Neural-network predictions for materials that may not exist.

With ML-DFT (r2SCAN), we obtain for a-ZrO2 covered by crystalline Sc3MoN4 (remark: a learned potential made the glass; this method failed a lab check) an effective work function of 3.62 eV. Calculations on HfMg on amorphous HfO2 with ML-DFT (r2SCAN) (remark: a learned potential made the glass; this method failed a lab check) yield an effective work function of 3.33 eV. With ML-DFT (r2SCAN), we obtain for a-Al2O3 covered by Ru3Bi (remark: a learned potential made the glass; this method failed a lab check) an effective work function of 4.30 eV. With ML-DFT (r2SCAN), we obtain for a-Al2O3 covered by largely disordered CoSc (remark: a learned potential made the glass; this method failed a lab check) an effective work function of 3.39 eV. Calculations on a-Al2O3 covered by HfPd with ML-DFT (r2SCAN) (remark: a learned potential made the glass; this method failed a lab check) yield an effective work function of 3.89 eV. With ML-DFT (r2SCAN), we obtain for a-ZrO2 covered by crystalline WZr (remark: a learned potential made the glass; this method failed a lab check) an effective work function of 3.65 eV. With ML-DFT (r2SCAN), we obtain for a-HfO2 covered by In3Re (remark: a learned potential made the glass; this method failed a lab check) an effective work function of 3.97 eV. With ML-DFT (r2SCAN), we obtain for a-HfO2 covered by Ir3Cd, interfacial oxygen 4.5 nm⁻² (remark: a learned potential made the glass; this method failed a lab check) an effective work function of 5.22 eV.